Estimates, from a fitted model

# ML-estimated c-axis lattice constant [Å]
europium barium silver arsenide (Eu0.6Ba0.4AgAs) (P6_3/mmc, hexagonal) | 9.97
Ti0.24V0.17Zr0.1615Sr0.0085Mn0.17Co0.17Fe0.08 (P6_3/mmc, hexagonal) | 8.23
CaNdCu intermetallic (P-62m, hexagonal) | 5.47
Er2BO2 (I4/mmm, tetragonal) | 10.41
GePtAu (P-6m2, hexagonal) | 6.34
rubidium vanadium sulfide (Rb3V5S14) (P31m, trigonal) | 6.42
Zn5Co4 intermetallic (I4/mmm, tetragonal) | 9.69
Br4Cl4Pd3 (P-3m1) | 8.33
lanthanum calcium zinc oxide (La2CaZnO5) (I4/mcm, tetragonal) | 12.06
europium lithium tin oxide (EuLi2SnO4) (P3_121, trigonal) | 7.49
cesium lithium selenide (CsLiSe) (P4/nmm, tetragonal) | 7.91
PbNa2V2CoO8 (P-3m1, trigonal) | 7.80
Co2Te3H6S12 (R3c) | 9.52
Ag3Y3B4O12 (P6_3mc, hexagonal) | 8.67
NaCsTe (P4/nmm) | 8.55
europium sulfide (EuS2) (I4_1, tetragonal) | 7.23
Rb2LiInBr6 (R-3m) | 19.45
ScZn2Sn2 intermetallic (I4/mmm, tetragonal) | 10.31
HoCuSn (P63mc) | 7.17
Ta9Ba12O20F29 (I4/m) | 8.17
Li2FeBrO3 (P4/nmm, tetragonal) | 10.43
TbMnGeP (P4/nmm) | 7.98
PdH5O6Se (P4_2/n, tetragonal) | 7.08
NaLi2 intermetallic (P6/mmm, hexagonal) | 7.87